bilayer Ti2PTe2
functional: ML-r2SCAN+rVV10
remark: this method failed a lab check
reversible work of separation per unit interface area: 0.371 J/m^2

LiNH3Cl homobilayer
functional: ML-r2SCAN+rVV10
remark: this method failed a lab check
reversible work of separation per unit interface area: 0.358 J/m^2

CaAs2O4 homobilayer
functional: ML-r2SCAN+rVV10
remark: this method failed a lab check
reversible work of separation per unit interface area: 0.290 J/m^2

bilayer TaPtTe5
functional: ML-r2SCAN+rVV10
remark: this method failed a lab check
reversible work of separation per unit interface area: 0.348 J/m^2

ZrTe2 homobilayer
functional: ML-r2SCAN+rVV10
remark: this method failed a lab check
reversible work of separation per unit interface area: 0.323 J/m^2

(IO)2TeO4 homobilayer
functional: ML-r2SCAN+rVV10
remark: this method failed a lab check
reversible work of separation per unit interface area: 0.481 J/m^2

bilayer SiP
functional: ML-r2SCAN+rVV10
remark: this method failed a lab check
reversible work of separation per unit interface area: 0.255 J/m^2

ThNI homobilayer
functional: ML-r2SCAN+rVV10
remark: this method failed a lab check
reversible work of separation per unit interface area: 0.277 J/m^2

FePS3 homobilayer
functional: ML-r2SCAN+rVV10
remark: this method failed a lab check
reversible work of separation per unit interface area: 0.269 J/m^2

bilayer Mo6CuI6
functional: ML-r2SCAN+rVV10
remark: this method failed a lab check
reversible work of separation per unit interface area: 0.272 J/m^2

AgCN2Li3 homobilayer
functional: ML-r2SCAN+rVV10
remark: this method failed a lab check
reversible work of separation per unit interface area: 0.334 J/m^2

PbGeTe3 homobilayer
functional: ML-r2SCAN+rVV10
remark: this method failed a lab check
reversible work of separation per unit interface area: 0.314 J/m^2

PbAc2S4 homobilayer
functional: ML-r2SCAN+rVV10
remark: this method failed a lab check
reversible work of separation per unit interface area: 0.357 J/m^2

bilayer PtS
functional: ML-r2SCAN+rVV10
remark: this method failed a lab check
reversible work of separation per unit interface area: 0.544 J/m^2

bilayer GaGeTe
functional: ML-r2SCAN+rVV10
remark: this method failed a lab check
reversible work of separation per unit interface area: 0.251 J/m^2

bilayer Nb2S
functional: ML-r2SCAN+rVV10
remark: this method failed a lab check
reversible work of separation per unit interface area: 0.554 J/m^2

bilayer Nb2CuS4
functional: ML-r2SCAN+rVV10
remark: this method failed a lab check
reversible work of separation per unit interface area: 0.404 J/m^2

bilayer NiOCl2
functional: ML-r2SCAN+rVV10
remark: this method failed a lab check
reversible work of separation per unit interface area: 0.217 J/m^2

HfS2 homobilayer
functional: ML-r2SCAN+rVV10
remark: this method failed a lab check
reversible work of separation per unit interface area: 0.273 J/m^2

CuCl(OH) homobilayer
functional: ML-r2SCAN+rVV10
remark: this method failed a lab check
reversible work of separation per unit interface area: 0.449 J/m^2

Pt2TlSe3 homobilayer
functional: ML-r2SCAN+rVV10
remark: this method failed a lab check
reversible work of separation per unit interface area: 0.478 J/m^2

SiAs homobilayer
functional: ML-r2SCAN+rVV10
remark: this method failed a lab check
reversible work of separation per unit interface area: 0.257 J/m^2

SrBr2(H2O)2 homobilayer
functional: ML-r2SCAN+rVV10
remark: this method failed a lab check
reversible work of separation per unit interface area: 0.472 J/m^2

bilayer Sb2Se2S
functional: ML-r2SCAN+rVV10
remark: this method failed a lab check
reversible work of separation per unit interface area: 0.297 J/m^2